Surrogate-model predictions

## monoclinic LaTaO4(100) covered by L10 NbIr(100)
ML-estimated r2SCAN+rVV10 results
remark: this method failed a lab check: work of separation
interfacial work of separation: 2.21 J/m²

## cubic Pd3Sn(100) covered by η′-Cu6Sn5(001)
ML-estimated r2SCAN+rVV10 results
interfacial work of separation: 3.06 J/m²

## Fm-3m Al(110) on P42/mnm CoGa3(100)
ML-estimated r2SCAN+rVV10 results
interfacial work of separation: 2.22 J/m²

## C2/m TiO(20-1) on Pnma MoGe2(001)
ML-estimated r2SCAN+rVV10 results
interfacial work of separation: 2.71 J/m²

## hexagonal LaSeF(10-10) covered by hexagonal NbB2(0001)
ML-estimated r2SCAN+rVV10 results
remark: this method failed a lab check: work of separation
interfacial work of separation: 0.83 J/m²

## trigonal HfS2(0001) covered by A15 Cr3Si(111)
ML-estimated r2SCAN+rVV10 results
remark: this method failed a lab check: work of separation
interfacial work of separation: 1.93 J/m²

## tetragonal BaTiO3(110) covered by hexagonal NbN(10-11)
ML-estimated r2SCAN+rVV10 results
remark: this method failed a lab check: work of separation
interfacial work of separation: 2.25 J/m²

## NaTaO3(120)/Fe(110) interface
ML-estimated r2SCAN+rVV10 results
remark: this method failed a lab check: a work of adhesion's change between two substrates
interfacial work of separation: 1.07 J/m²

## cubic TiW(111) [bcc (111)] covered by cubic LaNi2(111)
ML-estimated r2SCAN+rVV10 results
interfacial work of separation: 3.01 J/m²

## hexagonal CaP(10-10) covered by monoclinic LaTaO4(100)
ML-estimated r2SCAN+rVV10 results
interfacial work of separation: 1.35 J/m²

## Im-3m Na(110) on P63/mmc Hf(0001)
ML-estimated r2SCAN+rVV10 results
interfacial work of separation: 1.33 J/m²

## tetragonal W5Si3(110) covered by cubic Co2MnSi(110)
ML-estimated r2SCAN+rVV10 results
interfacial work of separation: 4.11 J/m²